Machine-learning estimates, not calculations

Calculations on a manganese atom occupying a silicon site beside an iodine atom occupying an oxygen site in HfSiO4 [I41/amd] with ML-HSE06 (remark: shallow levels aren't counted) yield a ε(-2/-3) referenced to the valence band edge of 6.41 eV.
With surrogate HSE06, we obtain for the Ag_Zn-Mo_Zn complex in wurtzite ZnO (remark: shallow levels aren't counted) a (+1/0) level measured from the valence band maximum of 2.3 eV.
With ML-estimated HSE06, we obtain for substitutional Ta on the Al site immediately neighbouring the Ga-on-O substitution in α-Al2O3 (remark: shallow levels aren't counted) a E(+3/+2) − E_VBM of 2.45 eV.
Calculations on the N interstitial directly beside Na occupying one Hf site in Hf0.5Zr0.5O2 in hafnia's polar orthorhombic form, with Hf and Zr in alternate (001) planes with ML-predicted HSE06 (remark: shallow levels aren't counted) yield an energy of the +2/+1 transition above the valence band top of 1.48 eV.
With ML-HSE06, we obtain for the Ti_Ga-V_As pair in zinc-blende GaAs [F-43m] (remark: shallow levels aren't counted) a +1/0 ionization level above the VBM of 0.54 eV.
Calculations on the 1NN complex of one Li atom in place of a host Mo atom with a single P atom replacing Mo in 2H-MoS2 [P63/mmc] with surrogate HSE06 (remark: shallow levels aren't counted) yield a thermodynamic -1/-2 level above the valence band of 0.69 eV.
Calculations on the N_i defect and Hf occupying one Ti site side by side in anatase TiO2 with ML-predicted HSE06 (remark: shallow levels aren't counted) yield a thermodynamic charge transition level (+1/0) from the valence band of 2.32 eV.
With ML-estimated HSE06, we obtain for the Al_Sc-Li_Sc pair in cubic Sc2O3 [Ia-3] (remark: shallow levels aren't counted) a position of the +1/0 level above the VBM of 0.72 eV.